Values estimated by a neural network for materials that may not exist

hexagonal Zr4SiC2P (P-6m2, hexagonal)
functional: ML-r²SCAN
Drude plasma frequency: 3.68 eV

amorphous Al0.43Hf0.42Ti0.15O1.785
functional: ML-r²SCAN+rVV10
remark: a learned potential made the glass
volumetric mass density: 6.38 g/cc

tetragonal ScCuAu4 (101) surface (P4/mmm, tetragonal)
functional: ML-r²SCAN
work function Φ: 4.69 eV

Zn(0001)/LiTaO3(10−10) interface
functional: ML-r²SCAN+rVV10 with HSE06 band edges
Schottky barrier to the conduction band: 0.93 eV